Machine-learning estimates, not calculations

At the ML-estimated hybrid DFT (HSE06) level, a complex of a vanadium interstitial defect and a germanium-on-silicon substitution in β-trisilicon tetranitride in P63/m, #176 shows a binding energy for Fermi energy at the valence band edge (positive if bound) of 0.05 eV.
According to ML-estimated hybrid DFT (HSE06), a complex of a potassium interstitial defect and a nitrogen-on-oxygen substitution in theta-aluminum(III) oxide has a binding energy for N_O⁺ + K_i⁺ → (N_O-K_i)²⁺ (positive if bound) of -0.43 eV.
According to ML-hybrid DFT (HSE06), a complex of a chlorine interstitial defect and a palladium-on-carbon substitution in 4H-carborundum in P63mc, #186 has a binding energy for Pd_C⁺ + Cl_i⁺ → (Pd_C-Cl_i)²⁺ (positive if bound) of 0.46 eV.
According to ML-hybrid DFT (HSE06), F on O's site next to P on Hf's site in monoclinic HfO2 in P21/c has a binding energy for F_O⁺ + P_Hf⁻ → (F_O-P_Hf)⁰ (positive if bound) of 0.56 eV.
According to estimated hybrid DFT (HSE06), F on O's site next to interstitial Cu in alpha-quartz SiO2 in P3221 has a binding energy for neutral defects (positive if bound) of 4.15 eV.
According to surrogate hybrid DFT (HSE06), Ca on Ge's site next to Mg on Ge's site in rutile GeO2 in P42/mnm has a binding energy for Ca_Ge⁻ + Mg_Ge²⁻ → (Ca_Ge-Mg_Ge)³⁻ (positive if bound) of -0.18 eV.
At the ML-estimated hybrid DFT (HSE06) level, K on Ga's site next to interstitial F in zinc-blende GaAs in F-43m shows a binding energy for Fermi energy at the conduction band edge (positive if bound) of -0.02 eV.
According to ML-estimated hybrid DFT (HSE06), a complex of a carbon interstitial defect and a gallium-on-oxygen substitution in monoclinic zirconium(IV) oxide has a binding energy for Ga_O⁻ + C_i⁻ → (Ga_O-C_i)²⁻ (positive if bound) of 1.36 eV.
According to surrogate hybrid DFT (HSE06), a complex of a lithium-on-boron substitution and a carbon-on-nitrogen substitution in zinc-blende boron nitride has a binding energy for C_N⁺ + Li_B⁺ → (C_N-Li_B)²⁺ (positive if bound) of 2.76 eV.
At the surrogate hybrid DFT (HSE06) level, a complex of a hydrogen interstitial defect and an iron-on-zirconium substitution in hafnium zirconate in Pc, #7 (compositionally ordered alloy) shows a binding energy for neutral defects (positive if bound) of 4.56 eV.
According to ML-predicted hybrid DFT (HSE06), a complex of a titanium-on-gallium substitution and a tin-on-gallium substitution in wurtzite gallium mononitride has a binding energy for neutral defects (positive if bound) of 0.05 eV.
At the ML-hybrid DFT (HSE06) level, a complex of a manganese interstitial defect and substitutional antimony in diamond (carbon) shows a binding energy for neutral defects (positive if bound) of 2.39 eV.